film of Ccce AuSn4(010) on Pna21 BeSiN2(100) by ML-r2SCAN+rVV10 (remark: this method failed a lab check) -> work of separation 1.4 J/m²
Ba3F9I4Pb3RbTe3 in P4/nmm, No. 129 by ML-rev-vdW-DF2 -> estimated band gap Eg 0.9 eV
F-43m HfPdSn(100) on top of R-3m KHoS2(10-14) by ML-r2SCAN+rVV10 with HSE06 band edges (remark: 4f levels left out) -> valence band offset (film relative to the substrate) 2.3 eV
AuPd in P-3m1, No. 164, neutral Pd vacancy, Pd-rich by ML-r²SCAN -> ΔEf 0.8 eV
Pna21 BeSiN2(010) on top of I-42m Zr3GeO8(001) by ML-r2SCAN+rVV10 with HSE06 band edges -> valence band offset (film relative to the substrate) 1.2 eV
Al8Si10W9 in I4mm, No. 107 by ML-PBEsol -> K0 207 GPa
amorphous As52Sn8Se40 by ML-r2SCAN+rVV10 (remark: a learned potential made the glass) -> Young's modulus E 20 GPa
C12H16Cs2N12O16Mg in C2/m by ML-r2SCAN+rVV10 -> E_form -0.9 eV per atom
CoH8N2O6Se3 in P212121, No. 19 by ML-r2SCAN+U+rVV10 -> estimated band gap Eg 3.4 eV
MgTiW(PO4)3 in Cmmm by ML-r2SCAN+U -> K0 149 GPa
PdSnS3 in C2/m, Cr on Pd's site, in the growth that favours it most by ML-r2SCAN+rVV10 with HSE06 band edges (remark: further charges may be stable) -> formation energy (EF = Eg/2) 0.9 eV
Sr(111)/Ta2O5(110) interface by ML-r2SCAN+rVV10 (remark: this method failed a lab check) -> work of separation 1.9 J/m²
FFeMoO4 in C2/c, No. 15 by ML-r2SCAN+U (remark: without LO-TO splitting) -> top zone-centre optical mode 983 cm⁻¹
amorphous Hf40Ti36S24 by ML-r2SCAN+rVV10 (remark: a learned potential made the glass) -> E_form -0.7 eV per atom
ordered Al1.5Ga0.5FeCo21 in P42/mnm, No. 136, (0 0 1) facet by ML-r²SCAN -> surface formation energy 2.3 J/m²
amorphous Ge31Se28S41 by ML-r2SCAN+rVV10 (remark: a learned potential made the glass) -> E_form -0.2 eV per atom
Ba2CaMoO6 in I4/m, (001) surface, from the bulk band edges by ML-r2SCAN+rVV10 -> IP 4.9 eV
crystalline WAlN2 on amorphous HfO2 with 2 O/nm² between them by ML-r²SCAN (remark: a learned potential made the glass; this method failed a lab check) -> eWF 4.2 eV
junction between InxGa1−xAs (x = 0.4375) and GaAs1−xSbx (x = 0.5625), pseudomorphic on GaAs0.9375P0.0625(001) by ML-HSE06 with spin–orbit coupling (remark: this method failed a lab check) -> valence band offset (first layer relative to the second layer) -0.6 eV
amorphous Ga22Ge29Te19Se30 by ML-r2SCAN+rVV10 (remark: a learned potential made the glass) -> density ρ 5.1 g/cm3
CuIn4MnSe8 in R3m, No. 160 by ML-r2SCAN+rVV10 (remark: without LO-TO splitting) -> top zone-centre optical mode 238 cm⁻¹
bilayer ThS2 by ML-r2SCAN+rVV10 (remark: this method failed a lab check) -> work of separation 0.35 J/m²
Ac3Cu6O8S4Sb3 in P21/c, No. 14 by ML-r2SCAN+D4 -> shear modulus 35 GPa
amorphous Al45Cu35Ga20 oxide by ML-r2SCAN+rVV10 (remark: a learned potential made the glass) -> Young's modulus E 116 GPa